Pt2PdGa3 (space group P63/mmc) was studied in ML-r²SCAN, where its solar absorptivity of the opaque material equals 35.9 %.

Within ML-r²SCAN, orthorhombic YRhGdIn5 (space group #44) is found to have a solar absorptivity of the opaque material of 42.0 %.

orthorhombic YPdIn4 (space group #63) was studied in ML-r²SCAN, where its solar absorptivity of the opaque material equals 34.3 %.

hexagonal OsRh2 (space group #194) was studied in ML-r²SCAN, where its solar absorptivity of the opaque material equals 22.7 %.

Within ML-r²SCAN, hexagonal LaAl6VGa4 (space group #183) is found to have a solar absorptivity of the opaque material of 33.5 %.

monoclinic CuAu6Sn (space group #12) was studied in ML-r²SCAN, where its solar absorptivity of the opaque material equals 24.5 %.

PtCu5Au2 (space group I4/mmm) was studied in ML-r²SCAN, where its solar absorptivity of the opaque material equals 28.5 %.

tetragonal Nb2VFe2Mo2W2 (space group #139) was studied in ML-r²SCAN, where its solar absorptivity of the opaque material equals 36.4 %.